Estimated by a model fitted to DFT

We ran surrogate r²SCAN+rVV10 on Fm-3m LaMg3(111) on Pn-3m SiC2N4(111) (remark: this method failed a lab check: work of separation) and found that its work of separation W_sep is 1.61 J/m2.